The numbers that follow are not calculations or measurements: all are machine-learned estimates of what the specified method would give. Some random noise has been added.

When the Ru interstitial where RhO2 meets Si(110) (remark: an idealized interface) is treated with ML-r2SCAN, the solute segregation energy (energy with the dopant at its preferred interface site less that with it in the semiconductor) is -2.06 eV.
If you need the interfacial work of separation (both surfaces relaxed, impurity retained by the one that binds it more strongly) for Cd(0001)/zinc blende-type SiC(110) with 13.1 atoms of H per square nanometre between film and substrate (remark: not checked against measurements), ML-r2SCAN gives about 0.1 J/m2.
The ML-HSE06 value of the pairwise binding energy for Zn at an interstitial site adjacent to In substituting for Si in SiGe, ordered as zinc blende (the real alloy is random) (remark: all defects neutral) is 1.27 eV.
The ML-r2SCAN+rVV10 number for the work of separation after relaxation of the Rh(001)/ZrO2(100) (polar orthorhombic hafnia structure) interface after the addition of 10.7 atoms/nm² of F (remark: this method failed a lab check: a work of adhesion's change between two substrates) is 1.9 J/m2.
The ML-r2SCAN value of the segregation energy (negative when the best interface site is more stable than a site inside the semiconductor) for one Zn atom in an interstitial position at the junction of amorphous Sc0.9Al0.1O1.5 and Si(001) (remark: an idealized interface; a learned potential made the glass) is -2.5 eV.
Using ML-r2SCAN, we find that the relaxed interfacial work of separation for the Cd(0001)/tetragonal zirconia-type HfO2(001) boundary decorated with Cl at a dose of 5.6e14 cm^-2 (remark: not checked against measurements) is 0.5 J/m2.
Note that the ML-r2SCAN+rVV10 relaxed interfacial work of separation for the V(110)/rhombohedral oxyfluoride-type YOF(0001) boundary decorated with O impurities at 4.0e14 cm⁻² (remark: this method failed a lab check: a work of adhesion's change between two substrates) is 0.67 J/m2.
For the Ni interstitial at the GdSi2/Ge(001) interface (remark: an idealized interface), the segregation energy per dopant atom expected from ML-r2SCAN is about -2.5 eV.
With the ML-HSE06 functional, the pairwise binding energy for Br occupying one Ge site adjacent to the C_i defect in germanium (remark: all defects neutral) works out to about 1.78 eV.
Note that the ML-r2SCAN dopant segregation energy for one P atom in place of a host Si atom placed at the IrSn2 (relaxed from COD 9009019)-on-Si(110) interface (remark: an idealized interface) is -0.53 eV.
Here the attachment energy (one extra neutral interstitial joining a neutral cluster, positive if bound) for the defect in silicon made by adding the Hf_i defect to a vacancy whose nearest neighbours include one S is given by ML-HSE06 as 3.2 eV.
We consider the NiSi2/Ge(110) interface with the In-on-Ge substitution (remark: an idealized interface), for which the ML-r2SCAN energy of segregation (dopant at the optimal interface site minus dopant in the semiconductor) is -0.3 eV.
ML-r2SCAN+rVV10 predicts the relaxed work of separation (cost per unit area of detaching the film, with the impurity on the more favourable face) for Sn(100)/ZrN(001) (rock salt structure) with S at an areal density of 6.7 nm^-2 between film and substrate (remark: this method has passed no lab check, and failed one on pairs that react) to be about 0.85 J/m².
We consider a pair of adjacent defects in Ge comprising an interstitial vanadium atom and the Zn_Ge substitutional defect (remark: all defects neutral), for which the ML-HSE06 pairwise binding energy is about 1.8 eV.
Result for substitutional Ta on the Si site paired with an interstitial Ni atom at nearest-neighbour distance in silicon (remark: all defects neutral), ML-HSE06 level, defect-defect binding energy: about 2.8 eV.
Method: ML-HSE06; property: pair binding energy; structure: the nearest-neighbour pair of a single Bi atom replacing C and Mn occupying one Si site in SiC (F-43m) (remark: all defects neutral); value: 3.26 eV.
The ML-r2SCAN film-substrate work of separation (including relaxation, with the impurity remaining on the surface where it is more stable) for Pd(001) deposited over 9.7 atoms/nm² of P on W-ended CuAl2-type W2B(001) (remark: not checked against measurements) is 2.8 J/m².
